Rough figures, taken from calculations and perturbed at random

With approximate DFT-HSE06, we obtain for Ta at the Hf position adjacent to a H interstitial defect (Ta_Hf–H_i) in HfZrO4 [Pc] (ordered mixed crystal) an E_b (Fermi energy at mid-gap, isolated defects minus complex) of -0.47 eV.
With approximate DFT-HSE06, we obtain for C at the As position adjacent to Cu at the Ga position (C_As–Cu_Ga) in ZB GaAs an E_b ((C_As–Cu_Ga)′ formed from C_As′ + Cu_Ga^×, isolated defects minus complex) of -0.03 eV.
Calculations on Mg at the In position adjacent to N at the P position (Mg_In–N_P) in zinc-blende InP with approximate DFT-HSE06 yield an E_b (Fermi energy at the valence band edge, isolated defects minus complex) of 0.87 eV.
Calculations on Al at the Si position adjacent to Ge at the Si position (Al_Si–Ge_Si) in low quartz (SiO2) with approximate DFT-HSE06 yield an E_b ((Al_Si–Ge_Si)^× formed from Al_Si^× + Ge_Si^×, isolated defects minus complex) of -0.01 eV.
Calculations on N at the O position adjacent to S at the O position (N_O–S_O) in beta-Ga2O3 [C2/m] with approximate DFT-HSE06 yield an E_b (neutral pair from neutral constituents, isolated defects minus complex) of -0.34 eV.
With approximate DFT-HSE06, we obtain for C at the As position adjacent to C at the As position (C_As–C_As) in cubic BAs an E_b (Fermi energy at mid-gap, isolated defects minus complex) of -0.5 eV.
Calculations on Al at the Ga position adjacent to Al at the Ga position (Al_Ga–Al_Ga) in wurtzite GaN [P6_3mc] with approximate DFT-HSE06 yield an E_b (neutral pair from neutral constituents, isolated defects minus complex) of -0.38 eV.
Calculations on P at the Si position adjacent to a F interstitial defect (P_Si–F_i) in 4H-SiC [P6_3mc] with approximate DFT-HSE06 yield an E_b (Fermi energy at the valence band edge, isolated defects minus complex) of -0.3 eV.
With approximate DFT-HSE06, we obtain for Sc at the Al position adjacent to Ti at the Al position (Sc_Al–Ti_Al) in wurtzite AlN [P6_3mc] an E_b ((Sc_Al–Ti_Al)′ formed from Sc_Al^× + Ti_Al′, isolated defects minus complex) of -0.06 eV.
With approximate DFT-HSE06, we obtain for N on O's site next to S on O's site in wurtzite ZnO [P63mc] (remark: N_O–S_O can rearrange into a lower defect) an E_b ((N_O–S_O)^× formed from N_O^× + S_O^×, isolated defects minus complex) of 0.03 eV.
Calculations on Zr at the Hf position adjacent to Zr at the Hf position (Zr_Hf–Zr_Hf) in m-HfO2 with approximate DFT-HSE06 yield an E_b ((Zr_Hf–Zr_Hf)^× formed from Zr_Hf^× + Zr_Hf^×, isolated defects minus complex) of -0.15 eV.
Calculations on C at the B position adjacent to Mg at the B position (C_B–Mg_B) in c-BN with approximate DFT-HSE06 yield an E_b (Fermi energy at the conduction band edge, isolated defects minus complex) of 0.29 eV.
Calculations on Zr on Y's site next to interstitial H in cubic Y2O3 [Ia-3] with approximate DFT-HSE06 yield an E_b ((Zr_Y–H_i)′′ formed from Zr_Y′ + H_i′, isolated defects minus complex) of -0.71 eV.
Calculations on B at the Ge position adjacent to Sb at the Si position (B_Ge–Sb_Si) in zinc-blende SiGe (ordered mixed crystal) with approximate DFT-HSE06 yield an E_b ((B_Ge–Sb_Si)^× formed from B_Ge′ + Sb_Si^•, isolated defects minus complex) of 0.53 eV.
With approximate DFT-HSE06, we obtain for Si on the Hf site adjacent to a vacancy on the O sublattice (Si_Hf–V_O) in hafnon (HfSiO4) an E_b ((Si_Hf–V_O)^× formed from Si_Hf^× + V_O^×, isolated defects minus complex) of 0.32 eV.
Calculations on N on O's site next to Sb on Sn's site in rutile SnO2 [P42/mnm] with approximate DFT-HSE06 yield an E_b (neutral pair from neutral constituents, isolated defects minus complex) of 1.12 eV.
Calculations on substitutional In adjacent to substitutional S (In_Si–S_Si) in diamond cubic Si [Fd-3m] with approximate DFT-HSE06 yield an E_b (Fermi energy at the valence band edge, isolated defects minus complex) of 1.68 eV.
Calculations on C at the O position adjacent to F at the O position (C_O–F_O) in baddeleyite (ZrO2) with approximate DFT-HSE06 yield an E_b (neutral pair from neutral constituents, isolated defects minus complex) of 2.52 eV.
With approximate DFT-HSE06, we obtain for F at the O position adjacent to Si at the Ga position (F_O–Si_Ga) in InGaZnO4 [P2/m] (ordered mixed crystal) an E_b ((F_O–Si_Ga)^•• formed from F_O^• + Si_Ga^•, isolated defects minus complex) of -0.4 eV.
Calculations on Zn at the Al position adjacent to Zr at the Al position (Zn_Al–Zr_Al) in alpha-Al2O3 [R-3c] with approximate DFT-HSE06 (remark: Zn_Al–Zr_Al(-3) has rearranged away from the named sites; some electrons of Zn_Al–Zr_Al(-3) may be the host's own) yield an E_b ((Zn_Al–Zr_Al)′′′ formed from Zn_Al′ + Zr_Al′ + e⁻, isolated defects minus complex) of -0.14 eV.
Calculations on Ti at the Si position adjacent to a vacancy on the N sublattice (Ti_Si–V_N) in beta-Si3N4 with approximate DFT-HSE06 yield an E_b ((Ti_Si–V_N)′ formed from Ti_Si^× + V_N′, isolated defects minus complex) of 2.13 eV.
With approximate DFT-HSE06, we obtain for a vacancy on the W sublattice adjacent to a H interstitial defect (V_W–H_i) in tungstenite (WS2) [P6_3/mmc] an E_b ((V_W–H_i)′′ formed from V_W′′ + H_i^×, isolated defects minus complex) of 2.41 eV.
Calculations on F at the O position adjacent to Ga at the In position (F_O–Ga_In) in c-In2O3 with approximate DFT-HSE06 yield an E_b (neutral pair from neutral constituents, isolated defects minus complex) of 0.38 eV.
With approximate DFT-HSE06, we obtain for substitutional Al adjacent to a F interstitial defect (Al_Ge–F_i) in α-Ge an E_b (neutral pair from neutral constituents, isolated defects minus complex) of 1.5 eV.
With approximate DFT-HSE06, we obtain for N at the O position adjacent to a vacancy on the O sublattice (N_O–V_O) in quartz-type GeO2 (remark: N_O–v_O(+2) has rearranged away from the named sites; a lower state of N_O–v_O(+2) may be missing) an E_b ((N_O–V_O)^•• formed from N_O^× + V_O^••, isolated defects minus complex) of 0.61 eV.
With approximate DFT-HSE06, we obtain for Cl at the S position adjacent to P at the S position (Cl_S–P_S) in molybdenite (MoS2) [P6_3/mmc] an E_b ((Cl_S–P_S)^× formed from Cl_S^• + P_S′, isolated defects minus complex) of 0.36 eV.
Calculations on Ag at the Cd position adjacent to Cl at the Te position (Ag_Cd–Cl_Te) in cubic CdTe with approximate DFT-HSE06 yield an E_b (neutral pair from neutral constituents, isolated defects minus complex) of 1.79 eV.
With approximate DFT-HSE06, we obtain for Na on Ca's site next to O on F's site in CaF2 [Fm-3m] (remark: the host may rearrange around O_F(+2)) an E_b ((Na_Ca–O_F)^•• formed from Na_Ca^× + O_F^••, isolated defects minus complex) of 1.48 eV.
Calculations on Zn at the Cu position adjacent to Zn at the Cu position (Zn_Cu–Zn_Cu) in Cu2O [Pn-3m] with approximate DFT-HSE06 (remark: the host may rearrange around Zn_Cu–Zn_Cu(-1)) yield an E_b ((Zn_Cu–Zn_Cu)′ formed from Zn_Cu′ + Zn_Cu^×, isolated defects minus complex) of 1.06 eV.
Calculations on Cl at the Te position adjacent to N at the Te position (Cl_Te–N_Te) in ZnTe [F-43m] with approximate DFT-HSE06 (remark: the host may rearrange around Cl_Te–N_Te(-2); the host may rearrange around Cl_Te(-1)) yield an E_b ((Cl_Te–N_Te)′′ formed from Cl_Te′ + N_Te′, isolated defects minus complex) of 0.13 eV.
With approximate DFT-HSE06, we obtain for substitutional Al adjacent to substitutional Ge (Al_C–Ge_C) in cubic diamond (C) an E_b ((Al_C–Ge_C)^× formed from Al_C^× + Ge_C^×, isolated defects minus complex) of -0.9 eV.
With approximate DFT-HSE06, we obtain for Mg at the Ti position adjacent to Na at the Sr position (Mg_Ti–Na_Sr) in antiferrodistortive SrTiO3 (remark: sensitive to the host's soft mode; the perfect host can distort, which the reference lacks; the host may rearrange around Mg_Ti–Na_Sr(0); the host may rearrange around Mg_Ti(0)) an E_b ((Mg_Ti–Na_Sr)^× formed from Mg_Ti^× + Na_Sr′ + h⁺, isolated defects minus complex) of 0.58 eV.